1. amorphous In49Sc33Ge18 oxide: ML-r2SCAN+rVV10 (remark: a learned potential made the glass) material density 5.52 g cm⁻³
2. interface between largely disordered BaRh and a-ZrO₂, interfacial oxygen 4.5 nm⁻²: ML-r2SCAN (remark: a learned potential made the glass) unrelaxed W_sep 2.97 J/m²
3. zinc aluminum tin arsenide (ZnAl₂SnAs₄) (Pmn2₁): ML-HSE06 E_form -0.44 eV atom⁻¹
4. C6H4N2O7 (P21), S on N's site, in the growth that favours it most: ML-r2SCAN with HSE06 band edges (remark: further charges may be stable) defect formation energy at mid-gap 1.50 eV
5. amorphous As53La47 oxide: ML-r2SCAN (remark: a learned potential made the glass) predicted energy gap including band tails 3.83 eV
6. RbSr2Ta3O10 (R3): ML-r2SCAN E_form -3.16 eV atom⁻¹
7. a-B₄₃Hf₇W₅₀: ML-r2SCAN (remark: a learned potential made the glass; the modulus is about 15% above a fully relaxed glass's) Young's modulus of elasticity 296 GPa
8. C8H8Cu3I3As6S (P-1): ML-r2SCAN+rVV10 effective mass of holes 3.6 mₑ
9. aluminum gallium carbide (AlGa₂C) (R3̄m): ML-r2SCAN predicted band gap Eg 0.00 eV
10. amorphous As46Sb7Si7S19Se21: ML-r2SCAN+D3 (remark: a learned potential made the glass) predicted gap without tail states 1.65 eV
11. Lu₅Si₈Ni₅B₁₂ (P1): ML-r2SCAN+rVV10 bulk modulus 165 GPa
12. HfSi₂N₄ (P3̄m1): ML-r2SCAN effective mass of holes 1.22 mₑ